Estimated by a model fitted to DFT

ML-predicted HSE06 run on Si [Fd-3m], Ba_Si with a neighbouring V_Si carrying total charge 0, diamond-cubic finished: long-range migration barrier = 2.56 eV
estimated HSE06 run on ZrO2, Se(O) diffusing via V(O) in the 0 charge state, tetragonal finished: migration energy = 2.97 eV
ML-estimated HSE06 run on zinc-blende GaAs, nearest-neighbour configuration of substitutional Li on the Ga site and the S-on-As substitution (remark: shallow levels aren't counted) finished: transition level above valence band (0/-1) = 0.04 eV
ML-estimated r2SCAN run on TiO2, -1 state of P_i, anatase finished: migration enthalpy = 1.47 eV
estimated HSE06 run on 2H-MoS2 [P63/mmc], complex of substitutional Mg on the Mo site and the F-on-S substitution at nearest-neighbour separation finished: pair binding energy at total charge -1 = 2.14 eV
ML-predicted HSE06 run on zircon, ZrSiO4, C on O's site next to a vacancy of Zr finished: energy gain upon C_O(+6) + v_Zr(-2) → C_O–v_Zr(+4) = 6.99 eV
surrogate HSE run on wurtzite beryllium monoxide [P6₃mc, hexagonal], defect pair of a vanadium interstitial and a calcium substitutional on beryllium finished: Eb for Ca_{Be}[0] + vanadiumᵢ[3+] → (Ca_{Be}-vanadiumᵢ)[3+] (positive means attraction) = 0.31 eV
surrogate HSE06 run on alpha-quartz SiO2 [P3221], nearest-neighbour pair of the K_i defect and a single P atom replacing Si (remark: shallow levels aren't counted) finished: ε(+2/0) above the valence band maximum = 4.36 eV